Estimates from a network trained on simulations for materials that may not exist (not calculations):

With ML-HSE06, we obtain for amorphous Ge0.64Hf0.36Ox (remark: a learned potential made the glass) a predicted electronic gap counting tail states of 4.82 eV.

Calculations on RbTaMoSe4 (space group Pmm2) with ML-r2SCAN+rVV10 yield a predicted band gap of 1.08 eV.

With ML-r2SCAN+rVV10, we obtain for a dilute V solute in C (space group P6_3/mmc, no. 194) an enthalpy of solution from the pure element of 4.45 eV.

With ML-r²SCAN, we obtain for the (10-17) surface of BiNi2ScO6 (space group R3) a DFT-r2SCAN NH3 adsorption energy of -1.51 eV.

With an ML model of a dielectric-dependent hybrid + SOC, we obtain for the lanthanum scandate/KTa0.5Sb0.5O3 heterojunction grown on CaHfO3(001) (remark: this method failed a lab check) a conduction band offset of the second layer with respect to the first layer of -1.72 eV.

Calculations on Sn2BeO5 (1 1 0) (space group Cmcm, no. 63) with an ML model of the study of adsorption in HSE06+D4 (starting from r2SCAN's structures) yield a ΔE_H* (HSE06+D4) of -0.20 eV.

Calculations on Pt5MnTi4 (space group Pmmm, no. 47) with ML-r²SCAN yield a shear modulus of elasticity of 92 GPa.

With ML-r2SCAN with HSE06 band edges, we obtain for Ag_In in W2InAgO8 (space group P2/c, no. 13) (in the growth that favours it most) (remark: further charges may be stable) a formation energy (EF = Eg/2) of 0.71 eV.